Q: What does ML-r2SCAN with HSE06 band edges give for c-BN(001) covered by TiNiGa (remark: this method failed a lab check)?
A: The Schottky barrier to the conduction band is 3.12 eV.

Q: What does ML-r2SCAN give for a (102)-oriented surface of ZnCu4Pt5 (P4/mmm, tetragonal)?
A: The work function Φ is 5.14 eV.

Q: What does ML-r2SCAN+rVV10 give for hexagonal InGaO3(10-12)/orthorhombic Ca2Ge(100) (remark: this method failed a lab check)?
A: The ideal work of separation is 2.24 J/m^2.

Q: What does an ML model of a dielectric-dependent hybrid + SOC give for β-Al0.75In0.5Ga0.75O3/β-Al1.25In0.25Ga0.5O3 on β-Al1.25Ga0.75O3(010) (remark: this method failed a lab check)?
A: The valence-band offset (β-Al0.75In0.5Ga0.75O3 minus β-Al1.25In0.25Ga0.5O3) is 0.25 eV.

Q: What does ML-r2SCAN+rVV10 give for Ag3Rb2FrAs2 (P-1, triclinic)?
A: The shear modulus G is 9.8 GPa.

Task: estimate the ML-r2SCAN+rVV10 result for the (112) surface of CaLa5S8 (I-4).
Answer: work function Φ 2.86 eV

Task: estimate the ML-r2SCAN result for Bi and In on each other's sites in BiIn2WO8 (Cmmm) (charge: 0).
Answer: antisite pair formation energy (nearby sites) 0.35 eV

Task: estimate the ML-r2SCAN result for CdCs3H5 (I4/mcm, tetragonal).
Answer: εs 9.1

Q: What does an ML model of a dielectric-dependent hybrid + SOC give for YAl0.25In0.75O3/KTa0.75Nb0.25O3 on NaTaO3(001) (remark: this method failed a lab check)?
A: The valence-band offset (YAl0.25In0.75O3 minus KTa0.75Nb0.25O3) is 0.29 eV.

Task: estimate the ML-r2SCAN result for Ba7RbI2F13 (P-6, hexagonal).
Answer: bulk modulus K 44.5 GPa

Q: What does ML-r2SCAN give for crystalline Re3Zn in contact with Al2O3, with 4.5 O/nm² at the interface (remark: a learned potential made the glass; this method failed a lab check)?
A: The EWF is 5.01 eV.

Q: What does ML-r2SCAN give for Li5InBa (R3m)?
A: The predicted E_gap is 0.00 eV.

Task: estimate the ML-r2SCAN result for the (102) surface of AgZn2InS4 (P21).
Answer: ionization potential 6.07 eV

Task: estimate the ML-r2SCAN result for Rh2TiYH12 (R-3m, rhombohedral).
Answer: intraband plasma frequency 2.59 eV

Q: What does ML-r2SCAN give for a (001)-oriented surface of AlNi5Y12 (Immm, orthorhombic)?
A: The work function Φ is 3.05 eV.

Task: estimate the ML-r2SCAN+rVV10 result for Y2CaSi3O10 (P-1, triclinic).
Answer: ΔHf -3.48 eV atom⁻¹

Task: estimate the ML-PBEsol result for a (100)-oriented surface of Ti8NiBa3F40 (P1, triclinic).
Answer: surface energy γ 0.13 J/m^2

Q: What does ML-RPBE give for a (111)-oriented surface of MoWVTi (F-43m, cubic)?
A: The ΔE_OH* (RPBE) is -1.74 eV.

Q: What does ML-LDA give for a (02-21)-oriented surface of ReW3Y2 (R-3m, rhombohedral)?
A: The work function Φ is 3.88 eV.

Q: What does ML-r2SCAN give for W2Os3Fe4ZnAl2 (P1, triclinic)?
A: The bulk modulus K is 232 GPa.

Task: estimate the ML-r2SCAN result for Mg3Ti4 (I4/mmm, tetragonal).
Answer: bulk modulus K 70 GPa

Task: estimate the ML-r2SCAN result for c-BN(110) covered by Pt2Sn3.
Answer: specific interfacial energy 3.65 J/m^2

Q: What does ML-r2SCAN+rVV10 give for bilayer Mg2CuO2Br2 (remark: this method failed a lab check)?
A: The W_sep is 0.256 J/m^2.

Task: estimate the ML-HSE06+D3 result for Li2CdSiTe2Se2 (C2).
Answer: predicted E_gap 2.63 eV

Task: estimate the ML-r2SCAN with HSE06 band edges result for diamond(111) covered by PtBi (remark: this method failed a lab check).
Answer: Schottky barrier to the conduction band 4.14 eV

Task: estimate the ML-r2SCAN+rVV10 with HSE06 band edges result for the α2-Ti3Al(0001)/rhombohedral InGaZnO4(11-20) interface (remark: this method failed a lab check).
Answer: Schottky barrier to the conduction band -0.18 eV

Task: estimate the ML-r2SCAN result for C12H14N2O3 (Pm, monoclinic).
Answer: predicted E_gap 2.98 eV

Q: What does ML-r2SCAN give for the (010) surface of Y3O4 (Cmmm)?
A: The surface energy γ is 0.94 J/m^2.

Q: What does ML-r2SCAN give for a-(TiO2)0.438(HfO2)0.379(La2O3)0.13(Na2O)0.053 (remark: a learned potential made the glass)?
A: The DC dielectric constant is 22.0.

Q: What does ML-r2SCAN+rVV10 give for the neutral point defect V_Ta in Ta8Sr24O43 (P1, triclinic) (μ_Ta at the Ta-rich limit)?
A: The ΔEf is 2.93 eV.

Q: What does ML-r2SCAN give for gadolinium hafnate (Fd-3m, cubic)?
A: The bulk modulus K is 182 GPa.

Task: estimate the ML-r2SCAN+rVV10 result for a (100)-oriented surface of Hf24As8H (P2, monoclinic).
Answer: surface energy γ 2.14 J/m^2